Estimates from a network trained on simulations for materials that may not exist.

Calculations on Zn2OCl2 (Ibam) with ML-r2SCAN shifted to the HSE06 gap yield a birefringence at 589 nm of 0.046.
Calculations on ZrSc2Li2S6 (P-4m2) with ML-r2SCAN shifted to the HSE06 gap yield a birefringence at 589 nm of 0.26.
Calculations on BaSeF6 (R-3m) with ML-r2SCAN shifted to the HSE06 gap yield a birefringence at 589 nm of 0.0228.
With ML-r2SCAN+rVV10 shifted to the HSE06 gap, we obtain for Mg2GeBr6 (P-31m) a birefringence at 589 nm of 0.057.
With ML-r2SCAN+rVV10 shifted to the HSE06 gap, we obtain for C4H8Cl3WO2 (P-1) a birefringence at 589 nm of 0.159.
Calculations on TaPaCs2O6 (P4mm) with ML-r2SCAN shifted to the HSE06 gap yield a birefringence at 589 nm of 0.036.
Calculations on SrGaO4Al (Pbam) with ML-r2SCAN shifted to the HSE06 gap yield a birefringence at 589 nm of 0.026.
With ML-r2SCAN+U+rVV10 shifted to the HSE06 gap, we obtain for HgFeNp2PuI6Br6 (P312) a birefringence at 589 nm of 0.204.
With ML-r2SCAN+rVV10 shifted to the HSE06 gap, we obtain for C30H26CuCl4O4 (P-1) a birefringence at 589 nm of 0.40.
Calculations on B8H14N2O2 (P-1) with ML-r2SCAN+rVV10 shifted to the HSE06 gap yield a birefringence at 589 nm of 0.169.
Calculations on Si24H24Cl6As2N4O8 (P-1) with ML-r2SCAN+rVV10 shifted to the HSE06 gap yield a birefringence at 589 nm of 0.132.
With ML-r2SCAN+rVV10 shifted to the HSE06 gap, we obtain for C14H11N2NdO11 (P-1) a birefringence at 589 nm of 0.41.
Calculations on CoSrF5 (C2/m) with ML-r2SCAN+U shifted to the HSE06 gap yield a birefringence at 589 nm of 0.083.
Calculations on Zr3Re2S10 (C2/m) with ML-r2SCAN shifted to the HSE06 gap yield a birefringence at 589 nm of 1.00.
Calculations on BaGeB2O6 (R-3) with an ML model of an independent-particle absorption spectrum (r2SCAN, shifted to HSE06's gap) yield a birefringence at 589 nm of 0.061.
With ML-r2SCAN+rVV10 shifted to the HSE06 gap, we obtain for C15H10BrClO3Te (Pm) a birefringence at 589 nm of 0.47.
Calculations on AuNa3Te2 (R-3c) with ML-r2SCAN shifted to the HSE06 gap + spin-orbit coupling yield a birefringence at 589 nm of 0.70.
Calculations on CuH2C10O4Br12 (P-1) with ML-r2SCAN+rVV10 shifted to the HSE06 gap yield a birefringence at 589 nm of 0.225.
With ML-r2SCAN+rVV10 shifted to the HSE06 gap, we obtain for HfZnCl6 (P-31c) a birefringence at 589 nm of 0.045.
With ML-r2SCAN+U shifted to the HSE06 gap, we obtain for VCr2MnO6 (P1) a birefringence at 589 nm of 0.48.
With ML-r2SCAN shifted to the HSE06 gap, we obtain for LaAlB2O6 (R-3) a birefringence at 589 nm of 0.056.
With ML-r2SCAN+U shifted to the HSE06 gap, we obtain for Pu2LaO6 (Cm) a birefringence at 589 nm of 0.35.
With ML-r2SCAN+U shifted to the HSE06 gap, we obtain for FeCu2YBa2O7 (Pmmm) a birefringence at 589 nm of 0.60.
Calculations on Ni2CdBaO6 (P-6m2) with ML-r2SCAN+U shifted to the HSE06 gap yield a birefringence at 589 nm of 0.37.